Formula; Method; Remark; Electron barrier from the first layer into the second [eV]
interface of In0.625Al0.25Ga0.125As with Al0.375Ga0.625As0.75Sb0.25, (001) orientation, at the in-plane lattice constant of InP; ML-HSE06 + spin-orbit coupling; this method failed a lab check; 0.45
interface of Al0.25Ga0.75Sb with In0.1875Ga0.8125As0.0625Sb0.9375, (001) orientation, at the in-plane lattice constant of InP; ML-HSE06 + spin-orbit coupling; this method failed a lab check; -0.21